Estimates from a network trained on simulations (not first-principles results)

When Ba$_{2}$Fe$_{2}$CoP$_{4}$Rh (No. 129) is calculated with ML-r2SCAN meta-GGA, the shear modulus G is 47.8 GPa. When OsTc$_{7}$C$_{8}$ (No. 8) is calculated with ML-r2SCAN meta-GGA, the shear modulus G is 238 GPa.